Machine-learning estimates for real and hypothetical materials (not simulated directly):

ML-r²SCAN run on orthorhombic Al3 Ti1 Zr4 [Pmma, #51] finished: Debye sound velocity vD = 3.39 km/s
ML-r²SCAN run on tetragonal Al1 In1 Mg2 [P4/mmm, #123] finished: Debye sound velocity vD = 3.03 km/s